a-Sn0.49Ga0.44Mg0.07O1.71 was studied in ML-r²SCAN+rVV10 (remark: a learned potential made the glass), where its mass per unit volume equals 5.95 g cm⁻³. Within ML-r²SCAN+rVV10, amorphous P78Mg15Al7 oxynitride with 6% N (remark: a learned potential made the glass) is found to have a mass per unit volume of 2.59 g cm⁻³. Within ML-r²SCAN, a-Fe0.76Y0.09Si0.07H0.08 (remark: a learned potential made the glass) is found to have a mass per unit volume of 6.71 g cm⁻³. a-Mg0.26Te0.53Se0.21 was studied in ML-r²SCAN+rVV10 (remark: a learned potential made the glass), where its mass per unit volume equals 4.91 g cm⁻³.